Estimates, from a fitted model

For each compound: ML-estimated lattice parameter c [nm]; ML-estimated room-temperature thermal conductivity [W/mK]; ML-estimated Youngs modulus [gigapascals]; ML-estimated highest phonon frequency [cm-1]; ML-estimated Debye temperature θ_D [K]
hexagonal As4 Ca3 In1 Na3 (#186) is 0.699 1.6 57 260 277
tetragonal Co1 La1 Si5 (#123) is 0.818 21 169 430 493
rhombohedral Rb2 Re2 Se5 (#167) is 1.087 0.9 25.6 290 134
tetragonal Gd1 O2 (#139) is 0.716 6.0 166 730 400
tetragonal Mg1 Nd2 Ru2 (#127) is 0.4989 11 78 270 216
tetragonal Cl2 Ni2 O4 Sr3 (#139) is 1.890 2.7 100 580 318
Tm16Ba17Cu8Pt4O57 (I4/m) is 0.626 1.8 145 690 348
Pr3ZnSb5 (P63/mcm) is 0.659 7.6 85 180 233